Surrogate-model predictions

Compound & Method & Remark & Interfacial work of separation [J/m2] \\
\hline
Pmmn TaNi3(010) on Pm-3n V3Sn(100) & surrogate r2SCAN+rVV10 & - & 4.63 \\
TiSe2 (0001)/LiPb (10-11) interface & surrogate r2SCAN+rVV10 & - & 1.25 \\
P63/m Nb3Se4(11-20) on P4/mmm TaRu(110) & surrogate r2SCAN+rVV10 & - & 2 \\
K (110) coating on MoO2 (100) (tugarinovite structure) & surrogate r2SCAN+rVV10 & this method has passed no lab check, and failed one on pairs that react & 1.05 \\
Fm-3m Rb2Se(110) on Cmc21 Bi2SiO5(100) & surrogate r2SCAN+rVV10 & - & 0.8 \\
TiN (100)/LaScO3 (001) interface & surrogate r2SCAN+rVV10 & this method failed a lab check: work of separation & 1.18 \\
HoN (100)/Na2HgO2 (110) interface & surrogate r2SCAN+rVV10 & - & 0.84 \\
TbZn (100)/KPrO2 (10-14) interface & surrogate r2SCAN+rVV10 & this method failed a lab check: work of separation & 1.09 \\
LaZn (110)/orthorhombic perovskite BaTiO3 (100) interface & surrogate r2SCAN+rVV10 & this method failed a lab check: work of separation & 2.7 \\
Zr (0001) coating on ZnTiO3 (10−14) (ilmenite structure) & surrogate r2SCAN+rVV10 & this method failed a lab check: a work of adhesion's change between two substrates & 3.15 \\
Cr (110) coating on Ta2B (101) (CuAl2 structure) & surrogate r2SCAN+rVV10 & this method has passed no lab check, and failed one on pairs that react & 4.33 \\
Pt5Se4 (001)/NbTe4 (110) interface & surrogate r2SCAN+rVV10 & - & 0.58 \\
Pm-3m TmMg(100) on P4/nmm SmSF(001) & surrogate r2SCAN+rVV10 & this method failed a lab check: work of separation & 2.41 \\
TiAl (101) coating on VC (001) (rock salt structure) & surrogate r2SCAN+rVV10 & this method has passed no lab check, and failed one on pairs that react & 3.21 \\
Pb (111) coating on In2O3 (110) (bixbyite structure) & surrogate r2SCAN+rVV10 & this method failed a lab check: a work of adhesion's change between two substrates & 1.08 \\
R-3m KTbS2(10-14) on Fm-3m LiF(100) & surrogate r2SCAN+rVV10 & - & 0.31 \\
ErSb (100)/VN (100) interface & surrogate r2SCAN+rVV10 & - & 1.22 \\
HgF2 (111)/InGaN2 (100) [wurtzite (11-20)] interface & surrogate r2SCAN+rVV10 & - & 1.97 \\
Pd2Si (10-10)/Nb3Pt (110) interface & surrogate r2SCAN+rVV10 & - & 4.13 \\
CuAu(101) on YVO4(110) (zircon structure) & surrogate r2SCAN+rVV10 & this method failed a lab check: a work of adhesion's change between two substrates & 0.61 \\
P42/mnm TaO2(110) on P42/mnm IrO2(110) & surrogate r2SCAN+rVV10 & - & 2.71 \\
P-62m Pt2Ge(10-11) on P-6m2 TaN(10-10) & surrogate r2SCAN+rVV10 & - & 1.63 \\
CuAu (101) coating on RuB2 (110) (ruthenium diboride structure) & surrogate r2SCAN+rVV10 & this method has passed no lab check, and failed one on pairs that react & 2.93 \\
MnPS3 (001)/CdBr2 (0001) interface & surrogate r2SCAN+rVV10 & - & 0.19 \\
V (110)/ZnP2 (001) interface & surrogate r2SCAN+rVV10 & this method failed a lab check: work of separation & 2.47 \\
ZnSe (100)/Ga2AsP (001) [zincblende (100)] interface & surrogate r2SCAN+rVV10 & - & 1.34 \\
AlN (10-10)/K2O (111) interface & surrogate r2SCAN+rVV10 & - & 0.87 \\
ZnGa2S4 (100)/TlF (100) interface & surrogate r2SCAN+rVV10 & - & 0.22 \\
Ta (110) coating on Si3N4 (0001) (β-silicon nitride structure) & surrogate r2SCAN+rVV10 & this method failed its lab check & 3.6 \\
YNi2 (110)/AlTi4N3 (0001) interface & surrogate r2SCAN+rVV10 & - & 4.31 \\
Rh2P (111)/NaCl (110) interface & surrogate r2SCAN+rVV10 & this method failed a lab check: work of separation & 0.56 \\
V3B2 (201)/Ag (100) interface & surrogate r2SCAN+rVV10 & - & 2.73 \\